Predictions of a model fitted to DFT for possibly hypothetical materials (not simulated directly).

With ML-DFT (r2SCAN), we obtain for CrFe2Cu [I4/mmm] a resistivity–mean free path product along the best axis of 10 ×10⁻¹⁶ Ω m².
With ML-DFT (r2SCAN), we obtain for Ra₄Ag₂N [I4/mmm, #139] a resistivity–mean free path product along the best axis of 30 ×10⁻¹⁶ Ω m².
Calculations on ScMg₈ [I4/mmm, #139] with ML-DFT (r2SCAN) yield a resistivity–mean free path product along the best axis of 14 ×10⁻¹⁶ Ω m².
Calculations on TaNi₆Rh₅ [Ibam, #72] with ML-DFT (r2SCAN) yield a resistivity–mean free path product along the best axis of 10 ×10⁻¹⁶ Ω m².
Calculations on La₃RuBi [P6₃/mmc, #194] with ML-r2SCAN+rVV10 yield a resistivity–mean free path product along the best axis of 18 ×10⁻¹⁶ Ω m².
Calculations on Zr₂YZn₆ [P6/mmm, #191] with ML-DFT (r2SCAN) yield a resistivity–mean free path product along the best axis of 9 ×10⁻¹⁶ Ω m².
Calculations on Ti₂Ta₄C₃As₃ [C2/c, #15] with ML-DFT (r2SCAN) yield a resistivity–mean free path product along the best axis of 20 ×10⁻¹⁶ Ω m².
With ML-DFT (r2SCAN), we obtain for Zn10In3Ni5P2 [Immm] a resistivity–mean free path product along the best axis of 12 ×10⁻¹⁶ Ω m².
Calculations on Y₄Ag₆SnSe₂S₃ [Imma, #74] with ML-r2SCAN+rVV10 yield a resistivity–mean free path product along the best axis of 31 ×10⁻¹⁶ Ω m².
With ML-DFT (r2SCAN), we obtain for Sr4GaCuSn6Pd12 [Pmm2] a resistivity–mean free path product along the best axis of 13 ×10⁻¹⁶ Ω m².
With ML-DFT (r2SCAN), we obtain for PrAuSn [P63/mmc] a resistivity–mean free path product along the best axis of 35 ×10⁻¹⁶ Ω m².
Calculations on YPdIn [P-62m] with ML-DFT (r2SCAN) yield a resistivity–mean free path product along the best axis of 9 ×10⁻¹⁶ Ω m².